ML estimates for possibly hypothetical materials (not first-principles results)

At the ML-r2SCAN level, Ti4Ga2WN (P-3m1) shows a highest plasma frequency of 3.4 eV.
At the ML-r2SCAN level, Sr2LaGe2 (P4/mbm) shows a highest plasma frequency of 1.9 eV.
At the ML-r2SCAN level, Mg3Sc9S16 (R3m) shows a highest plasma frequency of 1.3 eV.
According to ML-r2SCAN, La8IrAg2 (C2/m) has a highest plasma frequency of 2.5 eV.
According to ML-r2SCAN, Y2TeIrIn4 (Amm2) has a highest plasma frequency of 3.8 eV.
According to ML-r2SCAN, Sc2RhPdIn4 (Amm2) has a highest plasma frequency of 4.4 eV.
At the ML-r2SCAN level, ScCrGa (P-62m) shows a highest plasma frequency of 3.7 eV.
According to ML-r2SCAN, Pd2Au5Zn5 (C2/m) has a highest plasma frequency of 7.1 eV.